ML-DFT (r2SCAN) predicts that Lu5Re2C7 [No. 65] has a modulus of rigidity of 109 GPa.
ML-G0W0 with spin-orbit coupling gives Ra3La(BO3)3 [No. 148] a predicted band gap of 6.71 eV.
ML-DFT (r2SCAN) predicts that ordered ZrFeGe0.5Si0.5 [No. 31] has a predicted band gap of 0.00 eV.
ML-r²SCAN with HSE06's shift predicts that amorphous hafnium silicon titanium oxide (Hf0.81Si0.1Ti0.09O2) (remark: a learned potential made the glass; this method failed a lab check) has a predicted optical gap E_opt from Tauc extrapolation of 4.44 eV.
ML-r²SCAN+rVV10 predicts that CuSb2FeSe3 [No. 166] (remark: without LO-TO splitting) has a highest optical phonon frequency at Γ of 259 cm⁻¹.
ML-DFT (r2SCAN) gives NaCrTiO4 [No. 11] a modulus of rigidity of 51 GPa.
ML-DFT (r2SCAN) predicts that CaZrGeO5 [No. 15] has an electron band mass of 0.56 m0.
ML-r²SCAN+rVV10 with HSE06 band edges gives Pm-3m MgPd(110) on Fm-3m Li3Sb(111) (remark: this method failed a lab check) an n-type Schottky barrier of 0.65 eV.
ML-r²SCAN+U+rVV10 predicts that the (11-3) surface of Ba2MgMo4(P2O7)4 [No. 1] has an ionization potential (IP) of 5.38 eV.
ML-r²SCAN+rVV10 with HSE06 band edges predicts that rhombohedral RbSmSe2(10-14) contacted by orthorhombic scandium monogermanide (001) (remark: this method failed a lab check; 4f levels left out) has an n-type Schottky barrier of 0.57 eV.
ML-r²SCANh gives GaGeSbO6 [No. 113] an E_form of -1.82 eV/atom.
ML-DFT (r2SCAN) predicts that a NbPt2/gallium nitride (10-10) stack has an areal energy density of the interface of 1.80 J/m^2.